formula, symmetry, case, theory, remark, result
amorphous W84Mo16 oxide, -, -, ML-DFT (r2SCAN), a learned potential made the glass, ε(0) 12.4
Y-Mg-Si-O glass (cation ratio Y:Mg:Si = 42:36:22), -, -, ML-DFT (r2SCAN), a learned potential made the glass, formation energy -3.31 eV atom⁻¹
Li2BiInS4, P2/c, -, ML-DFT (r2SCAN), -, modulus of rigidity (G) 30.9 GPa
monoclinic Ag₂Ga₂S₃Te, C2, vacancy on the S sublattice, ML-DD-RSH-CAM, further charges may be stable, (0/−) thermodynamic transition level above the valence band edge 1.80 eV